Surrogate-model predictions for known or invented materials (not simulated directly):

formula	space group	case	method	remark	result
CoCu4Si2Ni (10-2)	P2_1/c, No. 14	-	ML-DFT (r2SCAN)	-	surface energy σ 1.63 J/m2
Cu2InGaTe4	I-42m, No. 121	migration of the copper vacancy, ion charge: 1, path: the easiest	ML-r2SCAN+rVV10 on a learned potential's paths	-	activation energy for migration 1.02 eV
SrBi2S6	P-31m, No. 162	Va_S	ML-hybrid DFT (HSE06)	further charges may be stable	(1+/0) CTL above the VBM 1.18 eV
bilayer PdAs	-	-	ML-r2SCAN+rVV10	this method failed a lab check	W_sep 0.529 J/m2
Hf2Na2C3 (31-1)	C2/m, No. 12	-	ML-DFT (r2SCAN)	-	electron work function 2.94 eV
Zr2Sc3Fe3MoRu2	Fmmm	-	ML-DFT (r2SCAN)	-	estimated band gap Eg 0.00 eV
a-Si0.36Y0.28Al0.19B0.17O1.35N0.22	-	-	ML-r2SCAN with HSE06's shift	a learned potential made the glass; this method failed a lab check	estimated Tauc-plot optical bandgap 5.41 eV
ZnGe18As	C2/m	-	ML-DFT (r2SCAN)	-	bulk modulus 67 GPa
VN	P-6m2, No. 187	-	ML-DFT (r2SCAN)	-	αV/3 at 300 K 4.7 10⁻⁶/K
RaV2(P2O7)2	P-1, No. 2	-	ML-r2SCAN+U	-	electron effective mass 18.3 m_0
CaZnF4 (101) (I4_1/a)/Mg2SiO4 (010) (Pnma) heterojunction	-	-	ML-r2SCAN+rVV10 with HSE06 band edges	-	valence band step from the substrate to the film -1.85 eV
ZrGe2 (010) (Cmcm) on a Sr2B2O5 (001) (P2_1/c) substrate	-	-	ML-r2SCAN+rVV10 with HSE06 band edges	this method failed a lab check	Schottky barrier to the conduction band 1.17 eV
Re (0001)–SnO monolayer interface	-	-	ML-r2SCAN+rVV10	-	unrelaxed W_sep 1.65 J/m2
LaCuAsO (001)	P4/nmm, No. 129	-	an ML model of the study of adsorption in HSE06+D4 (starting from r2SCAN's structures)	-	E_ads of CH3 (HSE06+D4) 0.23 eV
CdS (100) (F-43m)/BaTiF6 (11-20) (R-3m) heterojunction	-	-	ML-r2SCAN+rVV10 with HSE06 band edges	-	valence band step from the substrate to the film 4.73 eV
BP (001) contacted by Zr3Cu4Si2	-	-	ML-r2SCAN with HSE06 band edges	this method failed a lab check	Schottky barrier to the conduction band 0.92 eV